Hf₅Ge₄ (hafnium germanide) (I4/m), (1 0 0) surface plane by ML-r2SCAN → specific surface energy 1.6 J/m2